Task: estimate the ML-DFT (r2SCAN) result for orthorhombic Sc₇O₃N₅ (Pbam).
Answer: modulus of rigidity 134 GPa

Q: What does ML-DFT (r2SCAN) give for MgPd3As (C2/m)?
A: The bulk resistivity at room temperature is 32 uOhm cm.

Task: estimate the ML-r2SCAN with HSE06 band edges result for Ge(100) contacted by Ti₃SiC₂ (remark: this method failed a lab check).
Answer: n-type Schottky barrier height 0.5 eV

Q: What does ML-DFT (r2SCAN) give for amorphous Co₀.₈₁B₀.₁Nb₀.₀₇C₀.₀₂ alloy (remark: a learned potential made the glass)?
A: The mass density is 8.6 g cm⁻³.

Q: What does ML-r2SCAN+rVV10 give for the orthorhombic Ra₃AlAs₃ (100) surface (Cmce) (from the bulk band edges)?
A: The VBM depth below vacuum is 2.9 eV.

Task: estimate the ML-r2SCAN+rVV10 result for amorphous zirconium silicon boron oxynitride (Zr₀.₆₈Si₀.₂₈B₀.₀₄O₁.₇₇₉N₀.₁₃₄) (remark: a learned potential made the glass).
Answer: modulus of elasticity 116 GPa

Task: estimate the ML-hybrid DFT (HSE06) result for rhombohedral Sn₂As₂Se₆ (R3̄).
Answer: ΔHf -0.2 eV per atom

Q: What does ML-DFT (r2SCAN) give for largely disordered RuSr on amorphous ZrO2 (remark: a learned potential made the glass; this method failed a lab check)?
A: The EWF is 3.5 eV.

Task: estimate the ML-DFT (r2SCAN) result for the tetragonal Au₈Ge (111) surface (I4/mmm).
Answer: work function Φ 5.0 eV

Q: What does ML-r2SCAN+rVV10 give for hexagonal SrB₂Se₂S₂ (P6₃mc)?
A: The static εr is 9.

Task: estimate the ML-DFT (r2SCAN) result for tetragonal W₄Fe₅Ge₆ (P4/mbm).
Answer: B0 168 GPa

Task: estimate the ML-r2SCAN+rVV10 result for rhombohedral Fr₃Mg₃Tl₃Bi₅SbTe₁₅ (R3m) (300 K).
Answer: phonon thermal conductivity of the isotopically pure crystal 0.4 W m⁻¹ K⁻¹

Q: What does ML-r2SCAN with HSE06 band edges give for Co_{Tl} in monoclinic SrTl₂S₄ (P2₁/c) (Δμ at the growth limit of lowest defect ΔHf) (remark: further charges may be stable)?
A: The formation energy (EF = Eg/2) is 0.8 eV.

Task: estimate the ML-r2SCAN+rVV10 with HSE06 band edges result for Co(0001) on LaGaO3(120) (orthorhombic perovskite structure).
Answer: n-type Schottky barrier height 2.4 eV

Q: What does ML-r2SCAN+U give for SmGaO3 (P63)?
A: The hole effective mass is 5 m_e.

Task: estimate the ML-r2SCAN+rVV10 result for orthorhombic CsCa₂ZrCuBi₂Se₈ (Cmcm).
Answer: ΔHf -1.3 eV per atom

Task: estimate the ML-r2SCAN+rVV10 result for dilute-limit Ge incorporation in orthorhombic elemental phosphorus (Cmce).
Answer: solution energy referenced to the solute's elemental chemical potential 0.7 eV

Task: estimate the ML-r2SCAN+rVV10 with HSE06 band edges result for MoS₂(0001) [P6₃/mmc]/GaN(0001)A [P6₃mc].
Answer: valence band offset ΔEv (positive if lower in the substrate) 2.0 eV

Q: What does ML-r2SCAN+rVV10 with HSE06 band edges give for a film of La(001) on Na₂O(111)?
A: The n-type Schottky barrier height is 0.6 eV.

Q: What does ML-r2SCAN+rVV10 give for monoclinic Cs₆AuH₃F₂ (C2/m)?
A: The predicted VBM–CBM gap is 2.5 eV.

Task: estimate the ML-r2SCAN+rVV10 result for bilayer CrClSe (remark: this method failed a lab check).
Answer: separation energy per unit area 0.25 J/m2

Task: estimate the ML-r2SCAN+rVV10 result for a-Se₀.₄₅Ta₀.₄Ca₀.₁₅ (remark: a learned potential made the glass).
Answer: energy of formation -0.8 eV per atom

Task: estimate the ML-DFT (r2SCAN) result for monoclinic K₂Zn₂Ge₈O₁₉ (C2).
Answer: high-frequency dielectric constant 3.0

Q: What does ML-r2SCAN with hybrid band edges give for the Hf₀.₆Ta₀.₄O₂.₂/GaN interface (remark: a learned potential made the glass; this method failed a lab check)?
A: The conduction band offset ΔEc (positive if lower in the semiconductor) is 1.6 eV.